Values estimated by a neural network for materials that may not exist.

Calculations on the (101) surface of TlPbPS4 (space group Pnma) with ML-r2SCAN+rVV10 yield a surface energy γ of 0.3 J m-2.

With ML-r2SCAN+rVV10, we obtain for the (20-1) surface of Ca2(O2)F2 (space group C2/m) a surface energy γ of 0.7 J m-2.

Calculations on the (111) AgBi₅Te₈ surface (space group F4̄3m, No. 216) with ML-DFT (r2SCAN) yield a surface energy γ of 0.2 J m-2.

Calculations on the (101̄0) La₂Gd₃H₅Br₅Cl₅ surface (space group P3̄m1, No. 164) with ML-r2SCAN+rVV10 yield a surface energy γ of 0.3 J m-2.

With ML-DFT (r2SCAN), we obtain for the (101) Ti₄ScRh₃ surface (space group I4/mmm, No. 139) a surface energy γ of 2.0 J m-2.

Calculations on the (113) surface of La3ScZn4 (space group P4/mmm) with ML-DFT (r2SCAN) yield a surface energy γ of 1.0 J m-2.

With ML-DFT (r2SCAN), we obtain for the (001) RePo₂IrRu₂O₁₂ surface (space group P2₁/c, No. 14) a surface energy γ of 0.9 J m-2.

Calculations on the (112) surface of BaLa3Mg4 (space group Pmmm) with ML-DFT (r2SCAN) yield a surface energy γ of 0.7 J m-2.

Calculations on the (0001) Re₂Tc₂C₃ surface (space group P6̄m2, No. 187) with ML-DFT (r2SCAN) yield a surface energy γ of 3.6 J m-2.

Calculations on the (101̄0) Sc₈Si₁₁ surface (space group P6̄m2, No. 187) with ML-DFT (r2SCAN) yield a surface energy γ of 1.2 J m-2.

Calculations on the (131) GaNb₂Al₃ surface (space group Cmmm, No. 65) with ML-DFT (r2SCAN) yield a surface energy γ of 1.8 J m-2.

Calculations on the (101̄7) V₂CS surface (space group R3̄m, No. 166) with ML-r2SCAN+rVV10 yield a surface energy γ of 1.2 J m-2.

With ML-DFT (r2SCAN), we obtain for the (0001) surface of MgGa2 (space group P6222) a surface energy γ of 0.7 J m-2.

Calculations on the (0001) Ca₅Nb₄O₁₅ surface (space group P3̄c1, No. 165) with ML-r2SCAN+rVV10 yield a surface energy γ of 1.0 J m-2.

With ML-DFT (r2SCAN), we obtain for the (110) RbTaMoO₆ surface (space group Imma, No. 74) a surface energy γ of 0.8 J m-2.

With ML-DFT (r2SCAN), we obtain for the (010) Ti₆CO₂ surface (space group Pnnm, No. 58) a surface energy γ of 2.3 J m-2.